a-Hf0.53Ca0.47O1.42N0.07 was studied in ML-r2SCAN+rVV10 (remark: a learned potential made the glass), where its Young's modulus equals 104 GPa.

Within ML-r2SCAN+rVV10, amorphous Al85Pt15 oxide (remark: a learned potential made the glass) is found to have a Young's modulus of 153 GPa.

amorphous Nb93Hf7 oxide was studied in ML-r2SCAN+rVV10 (remark: a learned potential made the glass), where its Young's modulus equals 68 GPa.

a-ZrO2-Bi2O3 (molar ratio 74.2:25.8) was studied in ML-r2SCAN+rVV10 (remark: a learned potential made the glass), where its Young's modulus equals 87 GPa.

a-SiO2-WO3 (molar ratio 87:13) was studied in ML-r2SCAN+rVV10 (remark: a learned potential made the glass), where its Young's modulus equals 59 GPa.

a-As37Se27Sb24Te12 was studied in ML-r2SCAN+rVV10 (remark: a learned potential made the glass), where its Young's modulus equals 21.3 GPa.

a-Ge30Se40Te30 was studied in ML-r2SCAN+rVV10 (remark: a learned potential made the glass), where its Young's modulus equals 17.9 GPa.

a-C15H45N15Si25 (density 1.844 g/cm³) was studied in ML-r2SCAN+rVV10 (remark: a learned potential made the glass), where its Young's modulus equals 67 GPa.

a-Sb40S32La28 was studied in ML-r2SCAN+rVV10 (remark: a learned potential made the glass), where its Young's modulus equals 42.6 GPa.

a-Si0.49Al0.32Zr0.14B0.05O1.41N0.27 was studied in ML-r2SCAN+rVV10 (remark: a learned potential made the glass), where its Young's modulus equals 110 GPa.

Within ML-DFT (r2SCAN), amorphous Fe53Co39P8 (remark: a learned potential made the glass; the modulus is about 15% above a fully relaxed glass's) is found to have a Young's modulus of 155 GPa.

Within ML-DFT (r2SCAN), amorphous Fe75Al13Nb12 alloy (remark: a learned potential made the glass; the modulus is about 15% above a fully relaxed glass's) is found to have a Young's modulus of 139 GPa.

amorphous Fe75Pt16P9 alloy was studied in ML-DFT (r2SCAN) (remark: a learned potential made the glass; the modulus is about 15% above a fully relaxed glass's), where its Young's modulus equals 132 GPa.

a-Si31.1B9.8O23.6N35.5 was studied in ML-r2SCAN+rVV10 (remark: a learned potential made the glass), where its Young's modulus equals 162 GPa.

Within ML-DFT (r2SCAN), amorphous Fe79Hf14Bi7 alloy (remark: a learned potential made the glass; the modulus is about 15% above a fully relaxed glass's) is found to have a Young's modulus of 114 GPa.

a-SnO2-In2O3-B2O3 (molar ratio 81:15.5:3.6) was studied in ML-r2SCAN+rVV10 (remark: a learned potential made the glass), where its Young's modulus equals 121 GPa.

a-ZnO-Ga2O3-WO3-SnO2 (molar ratio 47.6:22:22:8.5) was studied in ML-r2SCAN+rVV10 (remark: a learned potential made the glass), where its Young's modulus equals 79 GPa.

a-Te46Ge32Ti22 was studied in ML-r2SCAN+rVV10 (remark: a learned potential made the glass), where its Young's modulus equals 37.1 GPa.

amorphous Fe64B24Zr12 was studied in ML-DFT (r2SCAN) (remark: a learned potential made the glass; the modulus is about 15% above a fully relaxed glass's), where its Young's modulus equals 163 GPa.

Within ML-r2SCAN+rVV10, amorphous La73Hf20Si7 oxide (remark: a learned potential made the glass) is found to have a Young's modulus of 88 GPa.

a-N60Sc40 (density 2.738 g/cm³) was studied in ML-r2SCAN+rVV10 (remark: a learned potential made the glass), where its Young's modulus equals 206 GPa.

Within ML-r2SCAN+rVV10, amorphous Fe56Al27Ti17 oxide (remark: a learned potential made the glass) is found to have a Young's modulus of 119 GPa.

Within ML-r2SCAN+rVV10, a-Y2O3-SiO2-ZrO2 (molar ratio 55:24.8:20.2) (remark: a learned potential made the glass) is found to have a Young's modulus of 112 GPa.

Within ML-r2SCAN+rVV10, a-ZrO2-HfO2-Ga2O3-La2O3 (molar ratio 60:22.4:10:7.6) (remark: a learned potential made the glass) is found to have a Young's modulus of 126 GPa.

a-Ti0.65Hf0.35O0.94N0.71 was studied in ML-r2SCAN+rVV10 (remark: a learned potential made the glass), where its Young's modulus equals 158 GPa.

a-C69B31 (density 3.028 g/cm³) was studied in ML-r2SCAN+rVV10 (remark: a learned potential made the glass), where its Young's modulus equals 607 GPa.

Within ML-r2SCAN+rVV10, a-Al2O3-ZrO2-HfO2 (molar ratio 50.4:31.6:18) (remark: a learned potential made the glass) is found to have a Young's modulus of 152 GPa.

Within ML-DFT (r2SCAN), amorphous Fe71B17Cr12 alloy (remark: a learned potential made the glass; the modulus is about 15% above a fully relaxed glass's) is found to have a Young's modulus of 161 GPa.

amorphous C67Si9H20N4 at 2.744 g/cm³ was studied in ML-r2SCAN+rVV10 (remark: a learned potential made the glass), where its Young's modulus equals 364 GPa.

Within ML-r2SCAN+rVV10, a-Ta2O5-Sc2O3-TiO2-ZrO2 (molar ratio 51.6:12.3:19.7:16.4) (remark: a learned potential made the glass) is found to have a Young's modulus of 104 GPa.

Within ML-r2SCAN+rVV10, a-B2O3-Ga2O3-WO3 (molar ratio 87.3:8.8:3.9) (remark: a learned potential made the glass) is found to have a Young's modulus of 33.5 GPa.

Within ML-DFT (r2SCAN), a-Zr69Mo18N11Co2 (remark: a learned potential made the glass; the modulus is about 15% above a fully relaxed glass's) is found to have a Young's modulus of 94 GPa.